Estimates, from a fitted model

ML-estimated lattice parameter c [Å]:
Ge7Ir5 (space group I4mm) 9.5
Sn$_{2}$Ni$_{2}$Li (space group I4/mmm) 8.5
KSiS$_{2}$ (space group R$\bar{3}$m) 14.2
LuZnFe0.9Mn0.1O4 (space group R-3m) 19.8
MgRb$_{2}$H$_{4}$ (space group I4/mmm) 14.1
BaBi$_{0.94}$Zn$_{0.06}$TeO (space group P4/nmm) 15.3
Hg$_{2}$RbIO$_{2}$ (space group P6$_{2}$22) 10.9
ZnAlInO$_{4}$ (space group R$\bar{3}$m) 26.1
Cr$_{2.32}$Pt$_{3.68}$Ge (space group P4/mmm) 5.8
Ba$_{3}$Cu$_{3}$O$_{14}$TeV$_{2}$ (space group P321) 6.9
Gd2CrC2 (space group P42/mnm) 5.9
BaCdSbCl (space group P4/nmm) 10.9
CoSbH$_{6}$ (space group R$\bar{3}$) 10.9
Ba2MgAl2O6 (space group R-3m) 20.7
CoCa$_{3}$Sb$_{2}$O$_{9}$ (space group P$\bar{3}$m1) 10.0
Nb$_{1.0829}$P$_{0.0451}$Se$_{2}$ (space group R3m) 20.1
ZrCuCl6 (space group R-3) 16.4
Nd$_{4}$Ge$_{2}$Te$_{3}$O$_{7}$ (space group I4$_{1}$/amd) 12.6
Li$_{4}$Se (space group P6$_{3}$/mmc) 7.8
SiGaPt (space group P6/mmm) 5.5
FeAg2SiS4 (space group I-42m) 9.9
CeMn11Ti (space group I4/mmm) 5.8
LiZnGaF₆ (space group P3̄1c, #163) 7.8
CrYTe (space group P$\bar{6}$2m) 6.2
MnAs$_{3}$H$_{4}$O$_{6}$N (space group R3) 10.1
Al$_{8}$Ta$_{4}$Nd (space group I4/mmm) 8.1
Ga$_{0.23}$Cu$_{3.77}$O$_{6}$H$_{6}$Cl$_{2}$ (space group R$\bar{3}$m) 9.6
Rb1.8Cs0.2ZnI4 (space group I4/mmm) 14.6
CoNdSi$_{3}$ (space group I4mm) 10.1
Ag$_{0.93}$Li$_{0.07}$NbO$_{3}$ (space group R3c) 17.0
NaLi$_{0.2}$N$_{0.8}$ (space group I4$_{1}$/acd) 10.4
GaIn$_{4}$Y$_{2}$Ge$_{2}$ (space group I4/mmm) 9.3